Surrogate-model predictions

{"compound": "cubic Ir3Ge7 (110) on tetragonal Cu2CdSiTe4 (110)", "method": "ML-predicted r2SCAN+rVV10", "remark": "this method failed a lab check: work of separation", "work of separation [J/m²]": 1.29}
{"compound": "Fm-3m HoTe(100) on I4/mmm In(001)", "method": "ML-predicted r2SCAN+rVV10", "work of separation [J/m²]": 0.92}
{"compound": "orthorhombic Pd2B (010) on orthorhombic KO (110)", "method": "ML-predicted r2SCAN+rVV10", "remark": "this method failed a lab check: work of separation", "work of separation [J/m²]": 1.21}
{"compound": "cubic LaCd (100) on orthorhombic HfSi (001)", "method": "ML-predicted r2SCAN+rVV10", "work of separation [J/m²]": 2.24}
{"compound": "Cmcm SrSn(111) on P6/mmm ZrB2(10-11)", "method": "ML-predicted r2SCAN+rVV10", "work of separation [J/m²]": 1.67}
{"compound": "P6/mmm YSi2(10-10) on Fm-3m Pd(111)", "method": "ML-predicted r2SCAN+rVV10", "work of separation [J/m²]": 3.92}
{"compound": "La (001)/Mo-terminated Mo3Si (001) interface", "method": "ML-predicted r2SCAN+rVV10", "remark": "this method has passed no lab check, and failed one on pairs that react", "work of separation [J/m²]": 2.97}
{"compound": "body-centered cubic K (110) on tetragonal W2B (211)", "method": "ML-predicted r2SCAN+rVV10", "work of separation [J/m²]": 1.19}
{"compound": "Hf (0001)/NiGe (011) interface", "method": "ML-predicted r2SCAN+rVV10", "remark": "this method has passed no lab check, and failed one on pairs that react", "work of separation [J/m²]": 3.85}
{"compound": "cubic ScS (100) on orthorhombic Na2PtO2 (011)", "method": "ML-predicted r2SCAN+rVV10", "remark": "this method failed a lab check: work of separation", "work of separation [J/m²]": 0.5}
{"compound": "cubic HgF2 (110) on B3 BeTe (110)", "method": "ML-predicted r2SCAN+rVV10", "work of separation [J/m²]": 2.91}
{"compound": "V (110)/BeAl2O4 (100) interface", "method": "ML-predicted r2SCAN+rVV10", "remark": "this method failed a lab check: a work of adhesion's change between two substrates", "work of separation [J/m²]": 2.1}
{"compound": "Cmcm BaPd(010) on Pm-3m TiIr3(100)", "method": "ML-predicted r2SCAN+rVV10", "work of separation [J/m²]": 2.18}
{"compound": "tetragonal InGaAs2 (001) [zincblende (100)] on monoclinic Ga2O3 (100)", "method": "ML-predicted r2SCAN+rVV10", "work of separation [J/m²]": 0.63}
{"compound": "A15 Cr3Si (100) on face-centered cubic Th (111)", "method": "ML-predicted r2SCAN+rVV10", "work of separation [J/m²]": 3.57}
{"compound": "R-3m Bi2GeTe4(0001) on Fm-3m Ar(111)", "method": "ML-predicted r2SCAN+rVV10", "work of separation [J/m²]": 0.16}
{"compound": "I4/mmm NbGa3(001) on Fm-3m ScSb(100)", "method": "ML-predicted r2SCAN+rVV10", "work of separation [J/m²]": 1.55}
{"compound": "P213 PdGa(100) on I41/amd Mo2N(001)", "method": "ML-predicted r2SCAN+rVV10", "work of separation [J/m²]": 2.51}
{"compound": "3C-Ag (110) on tetragonal Tb2O2Te (103)", "method": "ML-predicted r2SCAN+rVV10", "remark": "this method failed a lab check: work of separation", "work of separation [J/m²]": 1.02}
{"compound": "Pm-3m LaPb3(110) on R-3 Mo3Te4(01-12)", "method": "ML-predicted r2SCAN+rVV10", "work of separation [J/m²]": 1.2}
{"compound": "tetragonal TaP (001) on tetragonal Sn (101)", "method": "ML-predicted r2SCAN+rVV10", "work of separation [J/m²]": 3.47}
{"compound": "hexagonal Ru (10-10) on hexagonal LaSeF (10-12)", "method": "ML-predicted r2SCAN+rVV10", "remark": "this method failed a lab check: work of separation", "work of separation [J/m²]": 2.01}
{"compound": "pyrochlore-type La2Zr2O7 (110) on wolframite-type InNbO4 (110)", "method": "ML-predicted r2SCAN+rVV10", "work of separation [J/m²]": 1.6}
{"compound": "B2 LiTl (110) on rhombohedral Sb2Te3 (0001)", "method": "ML-predicted r2SCAN+rVV10", "remark": "this method failed a lab check: work of separation", "work of separation [J/m²]": 0.66}
{"compound": "cubic KCl (110) on cubic GaN (100)", "method": "ML-predicted r2SCAN+rVV10", "work of separation [J/m²]": 0.83}
{"compound": "D8m W5Si3 (101) on tetragonal CuGaTe2 (110)", "method": "ML-predicted r2SCAN+rVV10", "remark": "this method failed a lab check: work of separation", "work of separation [J/m²]": 1.89}
{"compound": "orthorhombic Mo2C (010) on tetragonal MgF2 (100)", "method": "ML-predicted r2SCAN+rVV10", "remark": "this method failed a lab check: work of separation", "work of separation [J/m²]": 1.13}
{"compound": "B1 ThSe (100) on cubic LuNiSb (110)", "method": "ML-predicted r2SCAN+rVV10", "remark": "this method failed a lab check: work of separation", "work of separation [J/m²]": 1.72}
{"compound": "cubic BaZrO3 (110) on cubic VFeSb (110)", "method": "ML-predicted r2SCAN+rVV10", "work of separation [J/m²]": 2.13}
{"compound": "P-6m2 WC(10-10) on I-42m Cu2CdSnS4(001)", "method": "ML-predicted r2SCAN+rVV10", "remark": "this method failed a lab check: work of separation", "work of separation [J/m²]": 1.14}
{"compound": "ReO3-type ScF3 (110) on orthorhombic InS (010)", "method": "ML-predicted r2SCAN+rVV10", "work of separation [J/m²]": 0.75}
{"compound": "D8m W5Si3 (100) on tetragonal SrO2 (001)", "method": "ML-predicted r2SCAN+rVV10", "remark": "this method failed a lab check: work of separation", "work of separation [J/m²]": 2.89}